Estimated by a model fitted to DFT

Formula & Space group & System & Theory & Result \\
\hline
monoclinic ZrO2 & P21/c & niobium on the zirconium site paired with a Co_i interstitial & surrogate HSE06 & charge-neutral pair binding energy 0.4 eV \\
zinc-blende GaAs & F-43m & Mn_Ga-Si_Ga complex & ML-estimated HSE06 & pair binding energy at total charge 0 0.34 eV \\
bixbyite In2O3 & - & N substituting for O in the first coordination shell of Nb on the In sublattice & ML-estimated HSE06 & binding energy (attraction positive) for N_O(+3) + Nb_In(+2) → N_O–Nb_In(+5) -1.61 eV \\
Hf0.5Zr0.5O2 in hafnia's polar orthorhombic form, with Hf and Zr in alternate (001) planes & - & complex of aluminum substituting for hafnium and hafnium replacing an oxygen atom & surrogate HSE06 & E_B (neutral) 4.44 eV \\
diamond cubic Si & Fd-3m & nearest-neighbour configuration of an interstitial Cr atom and Fe at an interstitial site & ML-HSE06 & charge-neutral pair binding energy 0.56 eV \\
rock-salt MgO & - & Sr on Mg's site next to interstitial H & surrogate HSE06 & stabilization energy of the pair in Sr_Mg(0) + H_i(-1) → Sr_Mg–H_i(-1) 0.33 eV \\
3C-SiC & F-43m & Cr_i interstitial paired with an O_i interstitial & ML-HSE06 & binding energy (positive if they attract) (Cr_i(+1) + O_i(0) → Cr_i–O_i(+1)) 0.97 eV \\
orthorhombic Si2N2O & - & W on Si's site next to interstitial Li & surrogate HSE06 & binding energy (positive if they attract) (between neutral defects) 2.07 eV \\
monoclinic HfO2 & - & nearest-neighbour pair of As occupying one O site and a single Co interstitial & ML-predicted HSE06 & complex binding energy with E_F at the conduction band's bottom 0.56 eV \\
argutite (GeO2) & - & W_Ge-W_Ge pair & ML-predicted HSE06 & charge-conserving binding energy for W_Ge(0) + W_Ge(+1) → W_Ge–W_Ge(+1) 0.78 eV \\
2H-WS2 & P63/mmc & arsenic at a tungsten site paired with arsenic substituting for tungsten & ML-HSE06 & binding energy at E_F = the valence band's top 0.14 eV \\
diamond-cubic Ge & - & complex of interstitial C and Ru at a site normally held by Ge at nearest-neighbour separation & ML-predicted HSE06 & E_B (neutral) 1.46 eV \\